| formula | symmetry | theory | estimated band-gap energy [eV] |
|---|---|---|---|
| tantalum selenide TaSe3 | No. 63 | ML-HSE06 | 0.00 |
| C6H8Cl2P4S2 | No. 14 | ML-HSE06 | 3.87 |
| Ba2Sb2O7 | No. 187 | ML-HSE06 | 3.01 |
| cesium silver calcium bromide CsAg2CaBr5 | No. 71 | ML-HSE06 | 2.98 |
| ZrAuY | P63/mmc | ML-HSE06 | 0.00 |
| In3Tl12U4Sb9S32 | No. 1 | ML-HSE06 | 1.75 |
| TiSb2O8H2 | No. 12 | ML-HSE06 | 3.70 |
| Zn2Mg2N2ClBr | No. 61 | ML-HSE06 | 3.46 |
| Hf8GeRu7Se32 | No. 12 | ML-HSE06 | 0.20 |
| Al2BeGeN4 | No. 121 | ML-HSE06 | 4.73 |
| Lu2SCl4 | No. 2 | ML-HSEsol | 4.65 |
| PbNiB2O6 | No. 148 | ML-GW (G₀W₀@r2SCAN) | 2.66 |
| Ti3Ba6Si3Ge3P16 | No. 15 | ML-G0W0 with spin-orbit coupling | 1.12 |
| copper hafnium oxide Cu4HfO4 | No. 123 | ML-HSE06 | 1.98 |
| Ba3GeTe25Ir12 | No. 166 | ML-HSE06 | 0.18 |
| Cs2S2O3·H2O | C2/m | ML-HSE06 | 5.12 |
| HfLa2Se4S | No. 55 | ML-HSE06 | 1.07 |
| Li3TlN4O12 | No. 155 | ML-HSE06 | 4.62 |
| PbCuSbO6 | No. 102 | ML-HSE06 | 1.83 |
| cerium rhodium silicide Ce2Rh3Si5 | No. 25 | ML-HSE06 | 0.00 |
| tin silicide SnSi3 | No. 5 | ML-HSE06 | 0.84 |
| zirconium tin lanthanum selenide ZrSnLa2Se6 | No. 149 | ML-HSE06 | 1.17 |
| francium vanadium chloride Fr2VCl5 | No. 42 | ML-HSE06 | 3.09 |
| Li14H10CdN6Pd | No. 66 | ML-HSE06 | 2.18 |